These calculated values have been blurred a little, so none is exact

## ZrO2 in P21/c, interstitial Cr carrying total charge +3, monoclinic, unpaired electrons: 3
approximate HSE06 results
migration enthalpy (along [1 0 1]): 2.08 eV

## wurtzite ZnO, vacancy on the Zn site beside Sn substituting for Zn
approximate HSE06 results
E(+1/0) − E_VBM: 0.1 eV

## α-Al2O3, complex of C substituting for Al and Zr replacing an Al atom
approximate HSE06 results
remark: C_Al–Zr_Al(0) has rearranged away from the named sites
thermodynamic +2/0 level above the valence band: 4.5 eV

## crystalline InGaZnO4, with Ga and Zn ordered in rows, 1NN complex of an empty O lattice site with interstitial H
approximate HSE06 results
complex binding energy with E_F at the conduction band's bottom: 0.92 eV

## Hf0.5Zr0.5O2 in hafnia's polar orthorhombic form, with Hf and Zr in alternate (001) planes, one Al atom in place of a host Hf atom next to the Si-on-Hf substitution
approximate HSE06 results
remark: the host may rearrange around Al_Hf–Si_Hf(+2); the host may rearrange around Al_Hf(+1)
stabilization energy of the pair in Al_Hf(+1) + Si_Hf(+1) → Al_Hf–Si_Hf(+2): 0.63 eV

## MgO in Fm-3m, Li substituting for Mg next to Na replacing a Mg atom
approximate HSE06 results
equilibrium binding energy at mid-gap: -0.42 eV

## monoclinic HfO2 in P21/c, C on the O sublattice as a nearest neighbour of a single N atom replacing O
approximate HSE06 results
remark: a level of C_O–N_O may be missing
(+1/-3) level measured from the valence band maximum: 3.68 eV

## bixbyite Sc2O3, Mg atom occupying a Sc site next to a vacant Sc site
approximate HSE06 results
remark: Mg_Sc–v_Sc(+2) can rearrange into a lower defect; the host may rearrange around Mg_Sc–v_Sc(+2); Mg_Sc–v_Sc(+1) can rearrange into a lower defect; the host may rearrange around Mg_Sc–v_Sc(+1)
location of ε(+2/+1) above the valence band edge: 0.15 eV

## α-quartz SiO2, F on O's site next to a vacancy of O
approximate HSE06 results
0/-1 level below the conduction band minimum: 1.94 eV

## 4H-SiC, V_C defect and a single C vacancy on neighbouring sites
approximate HSE06 results
+3/+2 level relative to the VBM: 0.85 eV

## bulk hexagonal BN, first-neighbour pair formed by O at a site normally held by N and C on the B sublattice
approximate HSE06 results
transition level below conduction band (+1/0): 2.89 eV

## wurtzite GaN in P63mc, Mg on Ga's site next to P on N's site
approximate HSE06 results
remark: Mg_Ga–P_N(+5) may not be converged; Mg_Ga–P_N can rearrange into a lower defect
complex binding energy, Mg_Ga(0) + P_N(+1) + 4 h⁺ → Mg_Ga–P_N(+5): 3.57 eV